Mg2PbVO6 (P1) was studied in ML-r²SCAN+U, where its Pugh's ratio B/G equals 1.99.
NiGe2O5 (P-1, No. 2) was studied in ML-r²SCAN, where its Pugh's ratio B/G equals 1.94.
Bi2CuSbO6 (P21/c) was studied in ML-r²SCAN, where its Pugh's ratio B/G equals 2.08.
Ag2AuSn (Pmmn) was studied in ML-r²SCAN, where its Pugh's ratio B/G equals 4.18.
Within ML-r²SCAN+rVV10, La4PtPTe2 (P2/m) is found to have a Pugh's ratio B/G of 2.29.
Within ML-r²SCAN, Al5Ni4Rh9O11 (P4/nmm, No. 129) is found to have a Pugh's ratio B/G of 2.33.
SrTh(PO4)2 (C2/c, No. 15) was studied in ML-r²SCAN, where its Pugh's ratio B/G equals 2.16.
KBa2AlO4 (Pnma, No. 62) was studied in ML-r²SCAN, where its Pugh's ratio B/G equals 2.06.
Within ML-r²SCAN, Ba3Sc2MoO9 (P-3m1) is found to have a Pugh's ratio B/G of 1.65.
Within ML-r²SCAN, YIrC2 (Amm2, No. 38) is found to have a Pugh's ratio B/G of 2.06.
Within ML-r²SCAN, BaTi(AsO4)2 (C2/m, No. 12) is found to have a Pugh's ratio B/G of 1.48.
Within ML-r²SCAN, WFe5P3 (Amm2, No. 38) is found to have a Pugh's ratio B/G of 2.09.
Within ML-r²SCAN, Nd2Cr21Ni19P7Se28 (P-6m2) is found to have a Pugh's ratio B/G of 1.71.
Within ML-r²SCAN, Ca15P15Ir4Pd6 (I4/mcm, No. 140) is found to have a Pugh's ratio B/G of 1.92.
Within ML-r²SCAN, ScHf5Zn6 (Immm, No. 71) is found to have a Pugh's ratio B/G of 2.27.
Within ML-r²SCAN, BaErAl3SiO3N4 (P63mc, No. 186) is found to have a Pugh's ratio B/G of 1.70.